Estimates from a network trained on simulations for real and hypothetical materials:

ML-r²SCAN run on rhombohedral Ga2Mn2V3 [R-3m] finished: G-modulus = 78 GPa
ML-r²SCAN run on monoclinic FeInBaSi [P21/c] finished: G-modulus = 22 GPa
ML-r2SCAN+rVV10 run on triclinic ordered Zr3Se3.5S0.5 [P-1] finished: G-modulus = 47 GPa
ML-r²SCAN run on AlWRhO6 [Cmmm] finished: G-modulus = 116 GPa
ML-r²SCAN run on tetragonal AgNi8Sr23O32 [P4/mmm] finished: G-modulus = 60 GPa
ML-r²SCAN run on monoclinic Ti4CO5 [C2/m] finished: G-modulus = 84 GPa
ML-r2SCAN+rVV10 run on triclinic Zr2O6C [P-1] finished: G-modulus = 60 GPa
ML-r²SCAN run on MnCuGe [F-43m] finished: G-modulus = 37 GPa
ML-r²SCAN run on K3ZnPd12Au3 [P3m1] finished: G-modulus = 33 GPa
ML-r²SCAN run on triclinic Zn2Ag2SiO5 [P-1] finished: G-modulus = 22 GPa
ML-r²SCAN run on orthorhombic Al20LuGd11O48 [F222] finished: G-modulus = 111 GPa
ML-r2SCAN+rVV10 run on orthorhombic V5La2Sb3 [Amm2] finished: G-modulus = 43 GPa
ML-r2SCAN+rVV10 run on orthorhombic Mo4SnTc2Y2CaSe12 [Cmcm] finished: G-modulus = 39 GPa
ML-r²SCAN run on monoclinic CuNi2Ba2 [Cm] finished: G-modulus = 11 GPa
ML-r2SCAN+rVV10 run on monoclinic Tb4TlTe3 [P2/c] finished: G-modulus = 34 GPa
ML-r²SCAN run on rhombohedral Be8CuNi4 [R-3m] finished: G-modulus = 97 GPa